| Compound | Symmetry | System | Method | Percentage contribution of four-phonon processes to the scattering of heat-carrying phonons |
|---|---|---|---|---|
| monoclinic nickel tungsten sulfide (NiW4S8) | P2_1/c, No. 14 | at 300 K | ML-r2SCAN+rVV10 | 4.08 |
| monoclinic iron ruthenium phosphide (FeRuP4) | P2/m, No. 10 | at 300 K | ML-r2SCAN | 3.41 |
| hexagonal KMn2O2I | P6_222, No. 180 | at 300 K | ML-r2SCAN+rVV10 | 23.3 |
| monoclinic KSr2TaTiCu4O9 | C2/c, No. 15 | at 300 K | ML-r2SCAN | 18.2 |
| triclinic sodium ruthenium tungsten oxide (NaRuWO6) | P-1, No. 2 | at 300 K | ML-r2SCAN | 11.5 |
| triclinic MnNiSbF9 | P1, No. 1 | at 300 K | ML-r2SCAN+U | 17.8 |
| tetragonal silver barium vanadium oxide (Ag2BaV4O12) | P4/nbm, No. 125 | at 300 K | ML-r2SCAN | 18.6 |
| orthorhombic Lu4Al4Te3SeO24 | Pna2_1, No. 33 | at 300 K | ML-r2SCAN | 5.49 |
| BaSiP2 | P21/m | at 300 K | ML-r2SCAN+rVV10 | 11.8 |
| monoclinic Sm3AmPa2PO14 | C2/m, No. 12 | at 300 K | ML-r2SCAN | 5.77 |
| monoclinic Mn2NbO3(PO4) | Cm, No. 8 | at 300 K | ML-r2SCAN+U | 15.9 |
| tetragonal silver zirconium telluride (Ag4ZrTe4) | I-42m, No. 121 | at 300 K | ML-r2SCAN+rVV10 | 25.2 |
| hexagonal Sc3O3Sb | P-6m2, No. 187 | at 300 K | ML-r2SCAN | 10.0 |
| rhombohedral Fr3(B12H12)Cl | R-3m, No. 166 | at 300 K | ML-r2SCAN | 11.6 |
| trigonal barium niobium osmium oxide (Ba3Nb2OsO9) | P-3m1, No. 164 | at 300 K | ML-r2SCAN+U | 6.4 |
| CaCo2O4 | Fd-3m | at 300 K | ML-r2SCAN+U | 3.22 |